compound	space group	system	method	remark	result
MgAl2GeN4	P-1	-	ML-HSE06 with spin-orbit coupling where it matters, averaged at 300 K, over all directions	-	mean hole mass in HSE06 1.72 mₑ
Hf1 Nb1 Ti1	P4/mmm	-	ML-r²SCAN	-	estimated band gap 0.00 eV
Lu1 O1 P1 Zn1	P4/nmm	-	ML-r²SCAN	-	mean lattice thermal conductivity with one isotope of each element at 300 K by the Boltzmann equation in r2SCAN 6.7 W/(m K)
P63/mmc NiAs(10-10) on P-3m1 SnSe2(0001)	-	-	ML-r²SCAN+rVV10	this method failed a lab check	work of separation 0.37 J/m²
B2 Co9 Ge16 O50 Ti3	Cm	-	ML-r²SCAN+U+rVV10	-	energy of formation -1.93 eV/atom
In1 Se2 Ti3	Pmmn	-	ML-r²SCAN	-	shear modulus 40.5 GPa
Ta₂NiTe₆ bilayer	-	-	ML-r²SCAN+rVV10	this method failed a lab check	work of separation 0.350 J/m²
KNb₀.₅Ta₀.₅O₃/La₀.₅Bi₀.₅Al₀.₅Ga₀.₅O₃ heterostructure, strained to AgNbO₃ (001)	-	-	an ML model of a dielectric-dependent hybrid + SOC	this method failed a lab check	hole barrier from the first layer into the second -0.54 eV
amorphous HfO₂ with a crystalline Nb₃TiN₄ metal gate	-	-	ML-r²SCAN	a learned potential made the glass	unrelaxed work of separation 1.95 J/m²
Pd1 Se3 Si1	Pbam	-	ML-QSGW	-	estimated band gap 2.47 eV
C3 Cs1 N3 Se3	C2/c	-	ML-r²SCAN	-	shear modulus 4.50 GPa
a-Si–Se (58 at.% Si and 42 at.% Se)	-	-	ML-r²SCAN+rVV10	a learned potential made the glass	Young's modulus 40.2 GPa
Rb3YSb2O6	P-3m1	-	ML-r²SCAN	-	shear modulus 29.1 GPa
Fm-3m K2O(110) on F-43m LuNiSb(110)	-	-	ML-r²SCAN+rVV10	this method failed a lab check	work of separation 1.56 J/m²
a-Ti₀.₃₅Bi₀.₂₉Si₀.₁₉La₀.₁₇Ox	-	-	ML-r²SCAN+rVV10	a learned potential made the glass	Young's modulus 76 GPa
Ga₀.₁₂₅In₀.₈₇₅Sb/InSb heterostructure, strained to In₀.₆₂₅Ga₀.₃₇₅Sb (001)	-	-	ML-HSE06 + SOC	this method failed a lab check	electron barrier from the first layer into the second 0.05 eV
Cd2 Hg2 Mg1 Se5(118) surface	I-4m2	from the bulk band edges	ML-HSE06	-	ionization energy 6.06 eV
Ba3 Bi2 F28 Ge3	P1	-	ML-r²SCAN+rVV10	-	mean electron mass 2.14 m_e
Ni1 Sc2	Fd-3m	-	ML-r²SCAN	without LO-TO splitting	top optical phonon 271 cm-1
Au(100)–PtTe₂ monolayer interface	-	-	ML-r²SCAN+rVV10 with HSE06 band edges	this method failed a lab check	electron barrier 0.79 eV
CH₅NTeZn	Pbca	tellurium self-interstitial	ML-HSE06	further charges may be stable	transition level above valence band (+1/0) 0.99 eV
F6 Li3 Tl1	Pna2₁	-	ML-HSE06	-	estimated band gap 5.33 eV
amorphous ZrO₂ with a crystalline Ta₃TiN₄ metal gate, with 4.5 interfacial O atoms per nm²	-	-	ML-r²SCAN	a learned potential made the glass	unrelaxed work of separation 4.87 J/m²
C8H6O4S2W	P-1	-	ML-r²SCAN+rVV10	-	hole mass 5.7 m_e
1T-TaSe₂–BiOBr monolayer interface	-	-	ML-r²SCAN+rVV10	-	unrelaxed work of separation 0.23 J/m²
F12 O4 S1 Te1 Zr2	P2₁	-	ML-r²SCAN+U+rVV10	-	estimated band gap 4.67 eV
film of ZrMo₂ on Si(100), with interfacial Zr	-	-	ML-r²SCAN with HSE06 band edges	this method failed a lab check	electron barrier 0.30 eV
a-Al₀.₅₁Ti₀.₃₅Si₀.₁₄Ox	-	-	an ML model of a learned potential	-	density 3.29 g/cm³
Br24 In4 K3 Na9 Rb8	P1	-	ML-HSE06	-	estimated band gap 3.74 eV
Al1 Mo1 Nb1 O7	P1	-	ML-r²SCAN	-	electronic permittivity 4.46
amorphous Ti51La49 oxynitride with 50% N	-	-	ML-r²SCAN with HSE06's shift	a learned potential made the glass; this method failed a lab check	estimated Tauc gap 3.10 eV
B1 Li1 S4 Zn2	Pmc2₁	-	ML-r²SCAN	-	static permittivity 8.1